Estimated by a model fitted to DFT

compound; symmetry; case; functional; result
zinc-blende InP; F-43m; interstitial Co atom next to a substitutional Sn impurity at the In site; estimated HSE; complex binding energy (Fermi level in the middle of the gap, positive if bound) -0.37 eV
quartz-type GeO2; -; substitutional N impurity at the O site next to a substitutional Cu impurity at the Ge site; ML-estimated HSE; complex binding energy (Cu_Ge[2-] + N_O[0] → (Cu_Ge–N_O)[2-], positive if bound) 1.15 eV